# Machine-learning estimates for known or invented materials

ML-r²SCAN+rVV10 run on TaIn31P32 (P-43m) finished: ΔEf = -0.33 eV atom⁻¹
ML-r²SCAN+rVV10 run on Ag2RuO2F4 (C2/m) finished: ΔEf = -1.28 eV atom⁻¹
ML-r2SCAN meta-GGA run on Zr2Al17Co3Ni18 (P4bm) finished: ΔEf = -0.59 eV atom⁻¹
ML-r2SCAN meta-GGA run on Si3AgGe4 (P21/m) finished: ΔEf = 0.08 eV atom⁻¹